Estimates, from a fitted model

ML-estimated lattice constant a [Å]:
BaFeLuCoO5 (space group P4mm), 3.910
Rb$_2$CdBr$_4$ (space group No. 139), 5.508
VCd3 (space group Pm-3m), 3.999
NdAl8Fe4 (space group I4/mmm), 8.88
InMnPO (space group P4/nmm), 3.841
HoCoPd (space group No. 189), 6.75
(NF4)2IrCl6 (space group Fm-3m), 10.18
Ho3P4Pt3 (space group I-43d), 7.80
LuAs2Rh2 (space group I4/mmm), 4.056
Rb$_3$Sb$_2$Ag$_3$ (space group No. 166), 6.32
Fe(HS)$_2$ (space group No. 164), 3.816
LuV$_{5.25}$Nb$_{0.75}$Sn$_6$ (space group No. 191), 5.508
Sr2Zn3As2S2 (space group I4/mmm), 4.243
LuIn$_4$Co (space group No. 216), 7.78
SbAu$_2$ (space group No. 227), 7.05
Ba$_3$NiSb$_2$S$_9$ (space group No. 186), 8.93
LaMg$_4$Fe$_3$O$_{12}$ (space group No. 204), 7.26
TaFe2Sb (space group Fm-3m), 6.074
PtZn0.75Ni0.25O2 (space group R-3m), 4.359
Fe2NbAl (space group Fm-3m), 6.002
Zr$_{0.8}$Nb$_{0.2}$GaNi$_2$ (space group No. 225), 7.07
Sb$_{10}$O$_3$ (space group No. 166), 4.936
Mg$_{0.2}$Ni$_{0.2}$Co$_{0.2}$Cu$_{0.18}$Sr$_{0.02}$Fe$_{0.2}$O (space group No. 225), 5.790
Sc3PTl (space group Pm-3m), 4.773
Cs3ZnF5 (space group P4/mbm), 8.30
Mn3Ga2(GeO4)3 (space group Ia-3d), 11.59
Eu2LaNbO7 (space group Fd-3m), 9.90
MgTiNi2Bi2 (space group F-43m), 6.39
Ce$_3$AuCl$_3$ (space group No. 214), 10.58
Cu$_2$Cd$_{0.94}$Mg$_{0.06}$SnSe$_4$ (space group No. 82), 5.856
Ba$_2$CrReO$_6$ (space group No. 87), 7.56
Cr$_2$GaC$_{0.66}$N$_{0.34}$ (space group No. 194), 3.128